Properties predicted by machine learning for real and hypothetical materials (not calculations):

As1 Cu1 V1 in #62; ML-r2SCAN; v$_{t}$ 2.84 km s⁻¹
Mo(110)/TiSi$_{2}$(111) (C49 structure) interface; ML-r2SCAN+rVV10 (remark: this method failed a lab check); W$_{adh}$ (upper limit 2 × metal surface energy) 4.22 J/m²
La1 Rh9 Sr2 in #166; ML-r2SCAN; longitudinal sound velocity v$_{L}$ 4.63 km s⁻¹
C$_{5}$H$_{9}$ClO$_{6}$S in #2; ML-r2SCAN + spin-orbit coupling; CB spin-splitting coefficient α 0.0000 eV Å
Ca4 Fe3 Ga1 in #38; ML-r2SCAN; crystallographic density D$_{x}$ 3.25 g/cc
As1 Ca1 P1 in #24, at a temperature of 300 K; ML-r2SCAN; ρc_v 1.66 MJ/(m³ K)
Ti2 Y1 Zr1 in #99; ML-r2SCAN; reflection dip wavelength λ$_{dip}$ 439 nm
NiAl(110)/Y$_{2}$Si$_{2}$O$_{7}$(111) (thortveitite structure) interface; ML-r2SCAN+rVV10 (remark: this method failed a lab check); contact angle θ 123 degrees